Machine-learning estimates, not calculations

* H-phase Ti₂AlN(101̄0) grown on rhombohedral CuAlO₂(011̄2): estimated r2SCAN+rVV10 (remark: this method failed a lab check: work of separation) work per unit area to separate the interface into two free surfaces 0.92 J/m2
* I41/amd Sn(100) on I-43d Sc4C3(110): estimated r2SCAN+rVV10 (remark: this method failed a lab check: work of separation) work per unit area to separate the interface into two free surfaces 1.9 J/m2
* tetragonal TaO₂(100) grown on anti-K2NiF4-type Ca₄Bi₂O(001): estimated r2SCAN+rVV10 (remark: this method failed a lab check: work of separation) work per unit area to separate the interface into two free surfaces 0.93 J/m2
* orthorhombic Cu₂GeTe₃(101) grown on face-centered cubic Ni(111): estimated r2SCAN+rVV10 work per unit area to separate the interface into two free surfaces 2.06 J/m2
* rhombohedral Ni₃S₂(101̄1) grown on L12-ordered CuAu₃(100): estimated r2SCAN+rVV10 work per unit area to separate the interface into two free surfaces 2.08 J/m2
* hexagonal BaAg₅(0001) grown on β-Co(111): estimated r2SCAN+rVV10 work per unit area to separate the interface into two free surfaces 2.41 J/m2
* film of Au(001) on Fe2P-structured Pd₂Si(101̄1): estimated r2SCAN+rVV10 (remark: this method has passed no lab check, and failed one on pairs that react) reversible work per unit area to separate the interface into two free surfaces 2.49 J/m2
* monoclinic Pd₇Se₂(100) grown on fcc Cu(100): estimated r2SCAN+rVV10 work per unit area to separate the interface into two free surfaces 2.93 J/m2
* bcc Cr(110) grown on cubic ScPt₃(110): estimated r2SCAN+rVV10 work per unit area to separate the interface into two free surfaces 5.3 J/m2
* cubic LuMg(100) grown on monoclinic Ga₂Se₃(010): estimated r2SCAN+rVV10 (remark: this method failed a lab check: work of separation) work per unit area to separate the interface into two free surfaces 2.63 J/m2
* I4/mcm Nb5Si3(101) on Fm-3m Ag(111): estimated r2SCAN+rVV10 work per unit area to separate the interface into two free surfaces 2.52 J/m2
* hexagonal Zr(0001) grown on trigonal Ag₂F(101̄0): estimated r2SCAN+rVV10 work per unit area to separate the interface into two free surfaces 4.05 J/m2
* Fm-3m La(111) on P21/c HfO2(11-1): estimated r2SCAN+rVV10 (remark: this method failed a lab check: work of separation) work per unit area to separate the interface into two free surfaces 1.66 J/m2
* cubic V₃Sn(111) grown on cubic V₃Ge(111): estimated r2SCAN+rVV10 work per unit area to separate the interface into two free surfaces 5.54 J/m2
* body-centered cubic Li(110) grown on trigonal MgAl₂C₂(101̄1): estimated r2SCAN+rVV10 (remark: this method failed a lab check: work of separation) work per unit area to separate the interface into two free surfaces 1.36 J/m2
* Fm-3m TaN(100) on Fm-3m RbCl(100): estimated r2SCAN+rVV10 (remark: this method failed a lab check: work of separation) work per unit area to separate the interface into two free surfaces 0.35 J/m2
* Sc(0001) on TiO2-ended SrTiO3(001) (cubic perovskite structure): estimated r2SCAN+rVV10 (remark: this method failed a lab check: a work of adhesion's change between two substrates) reversible work per unit area to separate the interface into two free surfaces 2.87 J/m2
* rock-salt ThGe(100) grown on tetragonal Zr₂Ni(101): estimated r2SCAN+rVV10 work per unit area to separate the interface into two free surfaces 2.41 J/m2
* tetragonal V₈N(110) grown on face-centered cubic Au(110): estimated r2SCAN+rVV10 work per unit area to separate the interface into two free surfaces 4.51 J/m2
* tetragonal CuAl₂(211) grown on orthorhombic FeAl₆(001): estimated r2SCAN+rVV10 work per unit area to separate the interface into two free surfaces 2.51 J/m2
* cubic FeNi₃(110) grown on hexagonal Cr₂AlC(101̄0): estimated r2SCAN+rVV10 work per unit area to separate the interface into two free surfaces 2.72 J/m2
* cubic Laves phase ScNi₂(110) grown on hexagonal VP(101̄0): estimated r2SCAN+rVV10 work per unit area to separate the interface into two free surfaces 3.53 J/m2
* Fm-3m VN(100) on I4/mmm HfH2(112): estimated r2SCAN+rVV10 work per unit area to separate the interface into two free surfaces 2.38 J/m2
* R-3m RbDyO2(0001) on I-42d MgGeP2(100): estimated r2SCAN+rVV10 work per unit area to separate the interface into two free surfaces 0.37 J/m2